Estimated by a model fitted to DFT

Crystal	Method	Remark	Interface separation energy [J m⁻²]
WSi2(110) [I4/mmm] on MnSb(10-11) [P6_3/mmc]	estimated r2SCAN+rVV10	-	2.52
Hf2Si(101) [I4/mcm] on TiSe(10-10) [P6_3/mmc]	estimated r2SCAN+rVV10	-	1.8
F-43m ScPdSb(110) on Fddd Sc2S3(001)	estimated r2SCAN+rVV10	-	1.06
Ni5Ge3(110) [C2] on Ca2SiO4(100) [Pnma]	estimated r2SCAN+rVV10	this method failed a lab check: work of separation	1.21
Ti2GaC(0001) [P6_3/mmc] on SrPd5(10-10) [P6/mmm]	estimated r2SCAN+rVV10	-	5.02
P63/mmc Mg(0001) on C2/c SrAl4O7(100)	estimated r2SCAN+rVV10	this method failed a lab check: work of separation	0.73
Cu(110) [Fm-3m] on CuSe2(001) [Pnnm]	estimated r2SCAN+rVV10	-	2.16
SrGa4(103) [I4/mmm] on FeRh(110) [Pm-3m]	estimated r2SCAN+rVV10	-	2.43